Be3AgNi8S4 (Pm-3m, No. 221) by ML-DFT (r2SCAN) -> formation energy from the elements -0.29 eV atom⁻¹
B-terminated aluminium diboride-type ScB2(11−21)/Pd(111) interface by ML-r²SCAN+rVV10 (remark: this method failed a lab check) -> work of interfacial separation per unit area 4.43 J/m²
RbSbO2 (C2/c, No. 15), T = 300 K by ML-DFT (r2SCAN) -> isotopically pure lattice thermal conductivity 1.89 W m-1 K-1
Si4Te5Se3 (I-4c2, No. 120), interstitial silicon by ML-DD-RSH-CAM (remark: further charges may be stable) -> trap level E_t − E_v (0/1+) 1.29 eV
Sr2MgN2 (P21/m) by ML-r²SCAN+rVV10 -> m_h* 1.64 mₑ
InCsSiO4 (Pnma, No. 62) by ML-DFT (r2SCAN) -> formation energy from the elements -2.38 eV atom⁻¹
Mn3OI8 (P-1) by ML-hybrid DFT (HSE06) -> estimated band gap 0.00 eV
Ni3Hf2 (Cmcm, No. 63) by ML-DFT (r2SCAN) -> ħω_p 3.52 eV